* YB6 (111) [Pm-3m] deposited on ScVO4 (101) [I4_1/amd]: ML-r2SCAN+rVV10 (remark: this method failed a lab check) ideal work of separation (W_sep) 0.94 J/m^2
* HfCoZnAl in #216: ML-r²SCAN Drude plasma energy ħΩ_p 1.56 eV
* C (111) [Fd-3m] deposited on CsAgO (110) [I4/m]: ML-r2SCAN+rVV10 (remark: this method failed a lab check) ideal work of separation (W_sep) 0.93 J/m^2
* manganese (Mn) in #213, silicon dissolved at low concentration: ML-r²SCAN ΔH_sol (elemental solute reference) -0.84 eV
* HfB12 in Fm-3m: ML-HSE estimated bandgap 0.07 eV
* Ag12Mo5Rh in #2: ML-r²SCAN formation energy 0.12 eV atom⁻¹
* Zr2Nb2V3Fe2Co3 in Amm2, neutral Co vacancy, Co-rich: ML-r²SCAN formation enthalpy 1.94 eV
* strontium (Sr) in #141, silver dissolved at low concentration: ML-r²SCAN ΔH_sol (elemental solute reference) 0.12 eV